formula; space group; system; method; remark; result
tetragonal In3AgP2Se2; P-4m2, no. 115; substitutional carbon on the phosphorus site; ML-DD-RSH-CAM; further charges may be stable; acceptor ionization energy (0/-) 0.07 eV
CuGaTeS; Cc; Te vacancy, in the growth that favours it most; ML-r²SCAN with HSE06 band edges; further charges may be stable; formation energy ΔEf with the Fermi level at the center of the bandgap 1.96 eV
tetragonal Ir16Sn12Ga3AlY6La2; P4mm, no. 99; -; ML-r²SCAN; -; predicted energy band gap 0.00 eV
monoclinic SnCo2CuC2O4I12 (100) surface; C2/c, no. 15; -; ML-r²SCAN+rVV10; -; γ_surf 0.15 J m-2
amorphous Sc55Sb45 oxide; -; -; ML-r²SCAN; a learned potential made the glass; predicted bandgap with tail states 3.21 eV
orthorhombic BeFrF3 (001) surface; Pnma, no. 62; -; ML-r²SCAN; -; ionization potential 7.57 eV
PdZn/O-terminated diamond(110) metal-semiconductor junction; -; -; ML-r²SCAN with HSE06 band edges; this method failed a lab check; n-SBH 3.48 eV
a-Zr0.9Mg0.1O1.9/GaN insulator-semiconductor interface; -; -; ML-r²SCAN with hybrid band edges; "a learned potential made the glass; this method failed a lab check"; electron barrier height 1.38 eV